Machine-learning estimates, not calculations

estimated HSE06 hybrid DFT gives a Hf_Ge-Cl_O pair in alpha-quartz GeO2 (remark: shallow levels aren't counted) an ε(1+/0) − Ev of 5.1 eV.
estimated HSE06 hybrid DFT predicts that a Pd_Si-O_C pair in 4H-SiC in P6_3mc has an association energy (EF at the VBM, isolated defects minus complex) of 0.72 eV.
surrogate HSE06 hybrid DFT gives a Ti_B-Si_B pair in zinc blende BN an association energy (EF at the CBM, isolated defects minus complex) of 1.32 eV.
surrogate HSE06 hybrid DFT predicts that a Fe_i-Zr_Mg pair in MgO has an association energy (Zr_Mg•• + Fe_i• → (Zr_Mg–Fe_i)•••, isolated defects minus complex) of -0.87 eV.
ML-predicted HSE06 hybrid DFT predicts that a Te_O-Mn_Ga pair in beta-Ga2O3 in C2/m has an association energy (Mn_Ga• + Te_O•••• → (Mn_Ga–Te_O)•••••, isolated defects minus complex) of -0.27 eV.
estimated HSE06 hybrid DFT predicts that a Cr_i-Si_In pair in c-In2O3 (remark: shallow levels aren't counted) has an ε(4+/3+) − Ev of 0.99 eV.
ML-estimated HSE06 hybrid DFT predicts that a Mn_i-Fe_i pair in Ge has an association energy (EF at the VBM, isolated defects minus complex) of 0.05 eV.
ML-estimated HSE06 hybrid DFT gives Sn on Hf's site next to interstitial C in monoclinic HfO2 in P21/c an association energy (Sn_Hf× + C_i× → (Sn_Hf–C_i)×, isolated defects minus complex) of 0.42 eV.
ML-HSE06 hybrid DFT gives Ga on Sr's site next to a vacancy of Sr in tetragonal SrTiO3 in I4/mcm (remark: shallow levels aren't counted) an Ec − ε(1-/3-) of 0.12 eV.
ML-HSE06 hybrid DFT gives an O_i-P_Zr pair in baddeleyite (ZrO2) an association energy (P_Zr• + O_i•• → (P_Zr–O_i)•••, isolated defects minus complex) of 0.4 eV.
ML-predicted HSE06 hybrid DFT predicts that a N_i-B_Si pair in quartz (SiO2) in P3_221 (remark: shallow levels aren't counted) has an ε(1-/2-) − Ev of 5.56 eV.
ML-predicted HSE06 hybrid DFT predicts that a La_i-Be_La pair in A-type La2O3 (remark: shallow levels aren't counted) has an ε(2+/0) − Ev of 4.22 eV.
surrogate HSE06 hybrid DFT gives a Mn_i-Mg_Zr pair in ordered Hf0.5Zr0.5O2 in Pc (modeled as an ordered alloy) an association energy (EF at midgap, isolated defects minus complex) of 1.55 eV.
ML-HSE06 hybrid DFT gives Zn-vacancy-assisted migration of Zn-site In in ZnO (q = -1) a migration barrier of 1.26 eV.
ML-predicted HSE06 hybrid DFT gives Bi on Si's site next to Sr on Si's site in zinc-blende SiGe in F-43m (an ordered alloy) an association energy (Bi_Si• + Sr_Si′ → (Bi_Si–Sr_Si)×, isolated defects minus complex) of 0.34 eV.
estimated HSE06 hybrid DFT predicts that a V_N-Na_Si pair in β-Si3N4 (remark: shallow levels aren't counted) has an ε(2-/4-) − Ev of 5.1 eV.
ML-predicted HSE06 hybrid DFT gives a Mn_i-Cl_Sb pair in GaSb (remark: shallow levels aren't counted) an ε(0/1-) − Ev of 0.76 eV.
estimated HSE06 hybrid DFT predicts that a Se_Si-Ga_Si pair in Si has an association energy (EF at the CBM, isolated defects minus complex) of 0.75 eV.
estimated HSE06 hybrid DFT predicts that Ge on Y's site next to interstitial Co in cubic Y2O3 in Ia-3 has an association energy (Ge_Y• + Co_i•• → (Ge_Y–Co_i)•••, isolated defects minus complex) of 0.14 eV.
ML-predicted HSE06 hybrid DFT predicts that In on Sn's site next to P on O's site in alpha-SnO in P4/nmm has an association energy (In_Sn′ + P_O′ + 2 h⁺ → (In_Sn–P_O)×, isolated defects minus complex) of 0.49 eV.
ML-predicted HSE06 hybrid DFT predicts that a Si_W-Sc_W pair in 2H-WSe2 (remark: shallow levels aren't counted) has an ε(1-/2-) − Ev of 0.77 eV.
estimated HSE06 hybrid DFT predicts that a Sb_In-F_O pair in InGaZnO4 in P2/m (modeled as an ordered alloy) has an association energy (F_O• + Sb_In•• + 2 e⁻ → (F_O–Sb_In)•, isolated defects minus complex) of -0.54 eV.
ML-estimated HSE06 hybrid DFT gives a Zn_C-Sn_C pair in C in Fd-3m an association energy (Sn_C× + Zn_C• → (Sn_C–Zn_C)•, isolated defects minus complex) of 3.68 eV.
ML-predicted HSE06 hybrid DFT gives a Si_Al-Si_Al pair in sapphire (Al2O3) an association energy (neutral pair from neutral constituents, isolated defects minus complex) of 2.34 eV.
estimated HSE06 hybrid DFT gives Be on Zn's site next to K on Zn's site in zinc-blende ZnS in F-43m an association energy (neutral pair from neutral constituents, isolated defects minus complex) of 1.05 eV.
surrogate HSE06 hybrid DFT gives N on F's site next to Si on Ca's site in CaF2 in Fm-3m an association energy (N_F′′ + Si_Ca•• → (N_F–Si_Ca)×, isolated defects minus complex) of 4.37 eV.
ML-HSE06 hybrid DFT predicts that Co_i diffusion in orthorhombic YF3 (q = +3) has a migration barrier of 1.97 eV.
ML-predicted HSE06 hybrid DFT gives W on La's site next to Y on Al's site in rhombohedral LaAlO3 in R-3c an association energy (W_La′′ + Y_Al× → (W_La–Y_Al)′′, isolated defects minus complex) of 0.5 eV.
surrogate r2SCAN meta-GGA gives Ti-vacancy-assisted migration of Ti-site F in C54 TiSi2 a migration barrier of 3.37 eV.
estimated r2SCAN meta-GGA gives P migration by the vacancy mechanism in HfSiO4 in I41/amd (zircon-type, on O's site, paired with a vacancy of O, charge -1) a migration barrier of 4.05 eV.
ML-estimated HSE06 hybrid DFT gives Br on Te's site next to In on Cd's site in zinc-blende CdTe in F-43m an association energy (Br_Te• + In_Cd• + 2 e⁻ → (Br_Te–In_Cd)×, isolated defects minus complex) of 0.06 eV.
ML-estimated HSE06 hybrid DFT predicts that a Ni_In-Be_In pair in InP (remark: shallow levels aren't counted) has an Ec − ε(0/1-) of 1.02 eV.